Properties predicted by machine learning for real and hypothetical materials

Formula	Space group	System	Functional	Work function [eV]
Ti2Ge	I4/mmm	(001) surface	ML-r2SCAN meta-GGA	3.5
LuPtC2	Cmcm	(010) surface	ML-r2SCAN meta-GGA	4.4
Ti3Zn	Pm-3m	(1 1 0)-oriented surface	ML-r2SCAN meta-GGA	3.7
CuSc	Pm-3m	(2 1 1)-oriented surface	ML-r²SCAN+rVV10	3.4